Estimates, from a fitted model

Columns: ML-estimated melting point [kelvin]; ML-estimated thermal conductivity [W/mK]
N₁.₉₆Sb₀.₀₄ | 104 1.5
VAuPt | 1673 16
Cu2Si3Se6 | 957 1.9
NaAgCN | 670 2.3
Br₃OV | 392 0.9
Al₀.₉₄Fe₀.₀₆ | 999 43
Pd3As2Se2 | 890 10
K₃Tb₀.₉Gd₀.₁Cl₆ | 996 1.1
C₂Ta | 3143 51
Nd₆Ti₂Ru₆O₂₅ | 1813 2.1
EuAg₃ | 1033 34
NbVSn | 1732 5.8
Sb₁₀S₁₁ | 862 1.4
YCrS₃ | 1661 1.9
Sr₂₆Os₈Tl₉ | 1100 1.2
cubic SrVS₃ (Pm3̄m, No. 221) | 1459 0.9